{"compound": "Ba6Sb2AsS", "space_group": "P21/c", "method": "ML-r2SCAN+rVV10", "interband ε2 (1.5 eV)": 2.3}
{"compound": "LaNiHg", "space_group": "Cmcm", "method": "ML-r²SCAN", "elastic constant (C12) [GPa]": 54}
{"compound": "RbGdO3", "space_group": "Pm-3m", "method": "ML-r2SCAN+U", "distance to the next valence band of its spin [eV]": 0.01}
{"compound": "Zn5Se4S", "space_group": "Imm2", "method": "ML-r2SCAN+rVV10 and r2SCAN", "mean longitudinal polar phonon [meV]": 33}
{"compound": "Ge3Ti2Ga4", "space_group": "C2/m", "method": "ML-r²SCAN", "interband ε2 (2 eV)": 33}
{"compound": "SnIr2O7", "space_group": "Pmna", "method": "ML-r2SCAN+rVV10", "largest atomic moment [μB]": 0.33}
{"compound": "Ba2GeO3", "space_group": "R-3m", "system": "(01-15) surface, from the bulk band edges", "method": "ML-HSE", "electron affinity [eV]": 0.6}
{"compound": "MoNbW2", "space_group": "P4/mmm", "method": "ML-r²SCAN", "predicted band gap with spin-orbit coupling [eV]": 0.0}
{"compound": "PdAgAl3", "space_group": "C2/m", "method": "ML-r²SCAN", "absorption of a small sphere in water (700 to 1350 nm) [μm²/μm³]": 4.6}
{"compound": "La2ZrBi3", "space_group": "P-3m1", "method": "ML-r²SCAN", "Young's modulus [GPa]": 80}
{"compound": "CaBr2", "space_group": "P42/mnm", "method": "ML-r2SCAN + SOC", "valence spin splitting [meV]": 0.0}
{"compound": "La2Pr2C5Cl3", "space_group": "P-6m2", "method": "ML-r²SCAN", "interband ε2 (0.75 eV)": 10}